Machine-learning estimates for possibly hypothetical materials (not first-principles results)

ML-r²SCAN+rVV10 gives amorphous Si59Zn34Pt7 oxide (remark: a learned potential made the glass) an E of 65 GPa.
ML-r²SCAN+rVV10 predicts that amorphous Al2O3-HfO2 (molar ratio 83.5:16.5) (remark: a learned potential made the glass) has an E of 163 GPa.
ML-r²SCAN+rVV10 gives amorphous Si81H15Ge4 oxide (remark: a learned potential made the glass) an E of 61 GPa.
ML-r²SCAN+rVV10 predicts that amorphous Lu69C22Mg9 at 2.417 g/cm³ (remark: a learned potential made the glass) has an E of 76 GPa.
ML-r²SCAN+rVV10 gives amorphous CaO-Al2O3-SiO2 (molar ratio 50.3:17:32.7) (remark: a learned potential made the glass) an E of 81 GPa.
ML-r²SCAN+rVV10 predicts that amorphous Si31Ge29Te31Se9 (remark: a learned potential made the glass) has an E of 39.2 GPa.
ML-r²SCAN predicts that amorphous Nb58P28B14 (remark: a learned potential made the glass; the modulus is about 15% above a fully relaxed glass's) has an E of 190 GPa.
ML-r²SCAN+rVV10 gives amorphous HfO2-doped TiO2 (24 mol% HfO2) (remark: a learned potential made the glass) an E of 130 GPa.
ML-r²SCAN+rVV10 gives amorphous B0.54Si0.46O0.55N0.79 (remark: a learned potential made the glass) an E of 121 GPa.
ML-r²SCAN+rVV10 gives amorphous Se42As30In21S7 (remark: a learned potential made the glass) an E of 26.7 GPa.
ML-r²SCAN+rVV10 predicts that amorphous Hf0.7Al0.22Zr0.08O0.52N0.92 (remark: a learned potential made the glass) has an E of 168 GPa.
ML-r²SCAN+rVV10 gives amorphous Te53Ge27S20 (remark: a learned potential made the glass) an E of 19.8 GPa.